Surrogate-model predictions

## wurtzite AlN, Ba_Al substitutional defect with the Be_Al substitutional defect as its nearest neighbour
ML-HSE06 results
remark: shallow levels aren't counted
transition level for +2/+1 relative to the VBM: 0.1 eV

## 4H-SiC, As atom occupying a Si site beside Ag in place of one C atom
ML-HSE06 results
remark: shallow levels aren't counted
-1/-2 thermodynamic level (from VBM): 2.24 eV

## tetragonal GeO2, B_Ge-F_O complex
ML-estimated HSE06 results
remark: shallow levels aren't counted
transition level above valence band (+1/0): 0.16 eV

## monoclinic HfO2, W at a Hf site beside a Ta_Hf substitution
surrogate HSE06 results
remark: shallow levels aren't counted
transition level above valence band (+3/+2): 2.63 eV

## C-type Sc2O3, nearest-neighbour configuration of interstitial Mn and the W-on-Sc substitution
estimated HSE06 results
remark: shallow levels aren't counted
ε(-1/-2) − E_V: 5.13 eV

## rhombohedral LaAlO3 (space group R-3c), F at a site normally held by O as a nearest neighbour of substitutional Ni on the La site
ML-estimated HSE06 results
remark: shallow levels aren't counted
energy of the 0/-1 transition above the valence band top: 4.11 eV

## wurtzite ZnO, substitutional C on the Zn sublattice next to a missing Zn atom
estimated HSE06 results
remark: shallow levels aren't counted
thermodynamic charge transition level (+2/+1) from the valence band: 0.09 eV

## orthorhombic Si2N2O, 1NN complex of a single O vacancy with a single Be atom replacing Si
ML-HSE06 results
remark: shallow levels aren't counted
-1/-2 charge-state transition energy above the VBM: 3.87 eV

## tungstenite (WS2) (space group P63/mmc), extra, interstitial lithium atom beside a silicon atom occupying a tungsten site
estimated HSE06 results
remark: shallow levels aren't counted
transition level above valence band (0/-1): 0.14 eV

## monoclinic ZrO2 (space group P21/c), Li on Zr's site next to N on O's site
surrogate HSE06 results
remark: shallow levels aren't counted
location of ε(+1/0) above the valence band edge: 2.23 eV

## β-Si3N4, Sn on Si's site next to interstitial Mn
ML-estimated HSE06 results
remark: shallow levels aren't counted
transition level above valence band (+3/+2): 0.09 eV

## α-quartz SiO2, B at a site normally held by Si with the Si monovacancy as its nearest neighbour
ML-estimated HSE06 results
remark: shallow levels aren't counted
-1/-2 level relative to the VBM: 4.82 eV